Estimates, from a fitted model

For each compound: ML-estimated highest zone-centre phonon frequency [cm⁻¹]; ML-estimated total thermal conductivity [W/mK]; ML-estimated bulk modulus [GPa]
Mn2As2Se5S (R-3) | 335 2.21 30
Mg2V0.9P1.1O7 | 1214 3.24 90
CaGe2(GaO4)2 | 897 2.91 80
SrSi₂P₂ | 501 6.6 67
C2CsRh | 1820 5.2 34
RhSm₃C | 409 2.14 76
Co4C3 | 795 10.1 250
Bi₃Te₄AsSe₂ | 170 0.81 42
NiPrTe₄ | 202 6.8 48
Cs2F6Sn | 564 1.68 18
Ge₂IrSe | 284 6.0 120
ZrTe₃Se₂S | 328 1.47 29
tetragonal NiRbC₂ (P4/mmm) | 1960 5.9 31
Ir₂Hg₃Nd₂As₂O₁₅ | 857 1.98 120
CuIn₆Zn₂O₁₂ | 673 5.6 170
BiNd₃O₆ | 582 1.32 110
MgLiSi₂ | 405 5.7 57
BaCuHf₂O₆ | 774 2.77 150
MoV₂Se₂O₁₀ | 976 2.00 49
AgNb₂NaO₄F₄ | 841 0.99 80
ZrSiO | 482 21.5 180
GaN₀.₃As₀.₇ | 510 9.9 100
LuInO₃ | 630 11.8 170
cubic AgTe₂ (Pa3̄) | 161 7.5 48